A machine-learned model estimated all of the following values to approximate the stated functional; they are not calculations or measurements. Some random noise has been added.

[ML-estimated HSE06 hybrid DFT] The interstitial binding energy (relative to the existing neutral cluster and a distant neutral interstitial, positive if bound) for Ta at an interstitial site held at a cluster of one Be substituted next to a vacancy in silicon is 3.1 eV.
The ML-estimated HSE06 hybrid DFT value of the binding energy (positive if they attract) (between neutral defects) for a Mn atom occupying a Ge lattice site next to a Cr atom occupying a Si lattice site in zinc-blende Si0.5Ge0.5 (atomically ordered alloy) is 2.2 eV.
For diamond cubic Si (Fd-3m) containing a single Zn interstitial attached to a vacant site bordered by four N in substitutional positions (remark: all defects neutral), the interstitial trapping energy at the ML-estimated HSE06 hybrid DFT level of theory is 1.46 eV.
ML-estimated HSE06 hybrid DFT | the complex formed by interstitial Ta and Ni replacing Ge in zinc-blende Si0.5Ge0.5 (an ordered alloy) | binding energy of the complex (> 0 is attractive) for neutral pair from neutral constituents | 2.3 eV
This section concerns a nearest-neighbor Cr_{Si}–Li_{i} pair in zinc-blende GeSi (atomically ordered alloy), whose complex binding energy (neutral pair from neutral constituents, > 0 is attractive) in ML-estimated HSE06 hybrid DFT is 1.54 eV.
The ML-estimated HSE06 hybrid DFT value of the stepwise interstitial binding energy for an extra H atom between lattice sites trapped by the dopant-decorated vacancy C2V in α-Ge (remark: all defects neutral) is about 3.39 eV.
The binding energy of the complex for neutral defects (isolated defects minus complex) that ML-estimated HSE06 hybrid DFT assigns to a complex of a substitutional Al impurity and Pd in an interstitial position in diamond-cubic Ge is 1.0 eV.
ML-estimated HSE06 hybrid DFT complex binding energy (positive = bound) for neutral defects for the Nb_Ge–Au_i pair in zinc blende SiGe (an ordered alloy): 3.2 eV.
The value we adopt for the ML-estimated HSE06 hybrid DFT complex binding energy (positive = bound) for neutral pair from neutral constituents of the (F_i + Au_Si) complex in zincblende Si0.5Ge0.5 (ordered alloy structure) is about 0.6 eV.
